Calculated results with some random noise added

{"formula": "monoclinic HfO2", "sg": "P21/c", "case": "Sn on Hf's site next to interstitial O", "xc": "approximate HSE06", "binding energy when E_F lies at the host's own trapped hole's level [eV]": 0}
{"formula": "m-ZrO2", "case": "N on O's site next to interstitial H", "xc": "approximate HSE06", "binding energy (positive if they attract) (N_O(-1) + H_i(+1) → N_O–H_i(0)) [eV]": 1.12}
{"formula": "β-Ga2O3", "case": "complex of the Li-on-Ga substitution and C at a site normally held by O at nearest-neighbour separation", "xc": "approximate HSE06", "remark": "C_O–Li_Ga(-1) has rearranged away from the named sites", "fixed-charge binding energy for C_O(+1) + Li_Ga(-2) → C_O–Li_Ga(-1) [eV]": 1.82}